Predictions of a model fitted to DFT for possibly hypothetical materials (not simulated directly).

[ML-HSE06 + SOC] In₀.₆₂₅Ga₀.₃₇₅As₀.₅₆₂₅P₀.₄₃₇₅/Hg₀.₀₆₂₅Cd₀.₈₁₂₅Mg₀.₁₂₅S₀.₈₁₂₅Se₀.₁₈₇₅ on AlP(001): estimated band gap of Hg₀.₀₆₂₅Cd₀.₈₁₂₅Mg₀.₁₂₅S₀.₈₁₂₅Se₀.₁₈₇₅ = 1.84 eV